# Machine-learning estimates for known or invented materials

formula & theory & remark & predicted Tauc gap energy E_T [eV] \\
\hline
amorphous HfSiMgTaOxNy (Hf:Si:Mg:Ta = 39:39:18:4, O:N = 75:25) & ML-r²SCAN with HSE06's shift & a learned potential made the glass; this method failed a lab check & 4.30 \\
amorphous In₀.₅Sn₀.₂₆W₀.₂₄O₁.₉₉ & ML-r²SCAN with HSE06's shift & a learned potential made the glass; this method failed a lab check & 3.40 \\
amorphous Si₀.₇₇Ba₀.₁₇P₀.₀₆O₁.₈₆ & ML-r²SCAN with HSE06's shift & a learned potential made the glass; this method failed a lab check & 6.62 \\
amorphous Zr₀.₇₁Y₀.₂₉O₁.₈₅₅ & ML-r²SCAN with HSE06's shift & a learned potential made the glass; this method failed a lab check & 5.16 \\
amorphous Sn₀.₆₅Al₀.₂₅Zn₀.₁O₁.₇₇₅ & ML-r²SCAN with HSE06's shift & a learned potential made the glass; this method failed a lab check & 2.61 \\
amorphous Y₀.₄₈In₀.₂₁Si₀.₃₁ & ML-r²SCAN with HSE06's shift & a learned potential made the glass; this method failed a lab check & 2.19 \\
amorphous Ca₀.₆₄Nb₀.₃₆O₁.₅₄ & ML-r²SCAN with HSE06's shift & a learned potential made the glass; this method failed a lab check & 4.77 \\
amorphous Sn₀.₃₈Te₀.₁₈Se₀.₄₄ & ML-r²SCAN with HSE06's shift & a learned potential made the glass; this method failed a lab check & 0.70 \\